Estimates, from a fitted model

For each compound: ML-estimated band gap [eV]; ML-estimated melting point [K]; ML-estimated bulk modulus [GPa]; ML-estimated static dielectric constant ε(0); ML-estimated thermal conductivity [W m⁻¹ K⁻¹]
K2In3NaSe6 2.53 1039 24.6 10.7 1.1
neodymium zinc sulfide Nd<sub>2</sub>ZnS<sub>4</sub> 2.61 1639 69 16.2 1.6
EuGeO<sub>4</sub>Zn 2.91 1615 90 9.7 3.1
Si<sub>0.95</sub>Ga<sub>0.05</sub>C 2.60 2560 206 10.2 140
Co<sub>3</sub>O<sub>15</sub>Pr<sub>3</sub>SSb<sub>2</sub> 2.73 1588 109 13.7 2.0
PrAl3Bi0.4B3.6O12 5.19 1577 179 14.5 4.5
Pb<sub>0.4</sub>Sn<sub>0.9</sub>Se<sub>0.1</sub>Te<sub>0.6</sub> 0.31 777 38.4 90 1.7
magnesium nickel tungsten oxide Mg<sub>2</sub>NiWO<sub>6</sub> (C2/m) 3.10 1952 166 14.0 3.6
Ti<sub>0.02</sub>Ge<sub>0.99</sub>Te<sub>0.96</sub>Se<sub>0.04</sub> 0.66 839 36.5 95 1.4
Sr6Ga2SnSe11 2.16 1376 38.9 12.0 0.62
Sr<sub>1.764</sub>H<sub>2.529</sub>I<sub>0.38</sub>F<sub>0.62</sub> 3.41 1189 37.2 9.5 1.9
europium dysprosium copper sulfide EuDyCuS<sub>3</sub> 1.87 1531 59 14.3 1.4
AlC<sub>9</sub>O<sub>9</sub>Re<sub>2</sub> 3.87 902 35.4 4.03 5.3
potassium barium terbium chloride K<sub>6</sub>Ba<sub>3</sub>Tb<sub>2</sub>Cl<sub>18</sub> 6.53 991 21.1 7.2 0.69
La<sub>4</sub>Fe<sub>0.3</sub>Sn<sub>0.7</sub>Sb<sub>2</sub>S<sub>10</sub> 1.33 1436 55 23.0 0.9
calcium europium cadmium antimonide Ca<sub>0.95</sub>Eu<sub>0.05</sub>Cd<sub>2</sub>Sb<sub>2</sub> 0.52 1145 44.3 23.6 1.6